Calculated results with some random noise added

compound & space group & case & functional & remark & result \\
\hline
HfO2 & Pca21 & complex of N substituting for O and substitutional Sr on the Hf sublattice & approximate HSE06 & - & location of ε(+2/+1) above the valence band edge 1.43 eV \\
Hf0.5Zr0.5O2 in hafnia's polar orthorhombic form, with Hf and Zr in alternate (001) planes & - & nearest-neighbor pair of a Sc_Hf substitution and carbon in place of one oxygen atom & approximate HSE06 & - & ε(+2/+1) above the valence band maximum 3.12 eV \\
wurtzite ZnO & P63mc & nearest-neighbour configuration of one Cu atom in place of a host Zn atom and Si at a site normally held by Zn & approximate HSE06 & - & +2/+1 ionization level above the VBM 1.78 eV \\
molybdenite (MoS2) & P63/mmc & F on S's site next to N on S's site & approximate HSE06 & - & 0/-1 thermodynamic level (from VBM) 1.39 eV \\
β-Si3N4 & P63/m & nearest-neighbour pair of Hf occupying one Si site and B at a site normally held by Si & approximate HSE06 & some electrons of B_Si–Hf_Si(-2) may be the host's own & -1/-2 charge-state transition energy above the VBM 5.12 eV \\
2H-AlN & - & B_Al-C_N pair & approximate HSE06 & B_Al–C_N(+5) has rearranged away from the named sites; B_Al–C_N(+5) may not be converged; B_Al–C_N(+3) has rearranged away from the named sites & +5/+3 ionization level above the VBM 0.38 eV \\
α-Al2O3 & R-3c & F_O-Zr_Al pair & approximate HSE06 & - & thermodynamic charge transition level (0/-1) from the valence band 6.55 eV \\
cubic diamond (C) & - & B_C-B_C pair & approximate HSE06 & - & transition level for -1/-2 relative to the VBM 2.68 eV \\
bixbyite In2O3 & - & nearest-neighbor pair of a Zn_In substitution and tin at an indium site & approximate HSE06 & - & E(+1/0) − E_VBM -0.36 eV \\
rutile SnO2 & - & first-neighbour pair formed by N at a site normally held by O and Zn substituting for Sn & approximate HSE06 & N_O–Zn_Sn(+5) may not be converged & ε(+5/+3) − E_V 0.68 eV \\
BN & F-43m & V_B vacancy & approximate HSE06 & - & transition level above valence band (-1/-2) 3.15 eV \\
4H-SiC & - & extra, interstitial oxygen atom next to an oxygen atom at an interstitial site & approximate HSE06 & O_i–O_i(+2) can rearrange into a lower defect & thermodynamic +2/0 level above the valence band 0.02 eV \\
CuAu-type InGaAs2 & - & V_In vacancy, an ordered alloy & approximate HSE06 & v_In can rearrange into a lower defect & 0/-1 thermodynamic level (from VBM) -0.45 eV \\
HfSiO4 & I41/amd & Ti on Hf's site next to a vacancy of Si & approximate HSE06 & Ti_Hf–v_Si(-4) may not be converged; the host may rearrange around Ti_Hf–v_Si(-5); Ti_Hf–v_Si(-5) may not be converged; Ti_Hf–v_Si can rearrange into a lower defect & -4/-5 level, VBM-referenced 5.94 eV \\